ML-r²SCAN predicts that melt-quenched amorphous lanthanum silicon aluminum oxynitride (Si/(La+Si+Al) = 0.39, Al/(La+Si+Al) = 0.15, N/(N+O) = 0.2) (remark: a learned potential made the glass) has an estimated bandgap energy with band tails included of 3.38 eV.